# Estimates from a network trained on simulations for real and hypothetical materials (not calculations)

ML-r²SCAN+rVV10 run on a-Sc-Nb-O (cation ratio Sc:Nb = 66:34) (remark: a learned potential made the glass) finished: Young's modulus = 119 GPa
an ML model of a learned potential run on amorphous Si45Al28Y17Ta10 oxynitride with 20% N finished: density = 3.78 g/cm³
ML-r²SCAN+rVV10 run on monolayer PtSe2 on PdBi2 finished: unrelaxed work of separation = 0.43 J/m²
ML-r²SCAN+rVV10 run on TiAl(101)–C40-structured TaSi2(10−11) interface (remark: this method failed a lab check) finished: work of separation = 3.44 J/m²